{"formula": "CeNb2N4", "sg": "Cmcm", "xc": "ML-DFT (r2SCAN)", "lowest plasmon excitation energy [eV]": 15.6}
{"formula": "Pd₅Cu₂In", "sg": "P4/mmm, No. 123", "xc": "ML-DFT (r2SCAN)", "lowest plasmon excitation energy [eV]": 14.4}
{"formula": "RbIn₂Ga₆Rh₂₁", "sg": "R3m, No. 160", "xc": "ML-DFT (r2SCAN)", "lowest plasmon excitation energy [eV]": 15.9}
{"formula": "La2Ga8Ge3Pd5", "sg": "I4/m", "xc": "ML-DFT (r2SCAN)", "lowest plasmon excitation energy [eV]": 13.9}
{"formula": "Ca4Al8Ga8NiPd3", "sg": "R3", "xc": "ML-DFT (r2SCAN)", "lowest plasmon excitation energy [eV]": 13.8}
{"formula": "NaScNi₄", "sg": "C2, No. 5", "xc": "ML-DFT (r2SCAN)", "lowest plasmon excitation energy [eV]": 9.3}
{"formula": "NaIn13", "sg": "Fm-3c", "xc": "ML-DFT (r2SCAN)", "lowest plasmon excitation energy [eV]": 11.0}
{"formula": "Ta₂Ti₂Co₂As₃P₂", "sg": "P2/m, No. 10", "xc": "ML-DFT (r2SCAN)", "lowest plasmon excitation energy [eV]": 21.3}
{"formula": "Y₁₁V₄Zn₆Ir₂₅", "sg": "C2, No. 5", "xc": "ML-DFT (r2SCAN)", "lowest plasmon excitation energy [eV]": 14.6}
{"formula": "Hf₂Sc₁₂V₃ZnRh₁₀", "sg": "Immm, No. 71", "xc": "ML-DFT (r2SCAN)", "lowest plasmon excitation energy [eV]": 11.6}
{"formula": "Ca4PtGa3", "sg": "Pmm2", "xc": "ML-DFT (r2SCAN)", "lowest plasmon excitation energy [eV]": 11.6}
{"formula": "La₄ZnGeS", "sg": "P-1, No. 2", "xc": "ML-DFT (r2SCAN)", "lowest plasmon excitation energy [eV]": 11.9}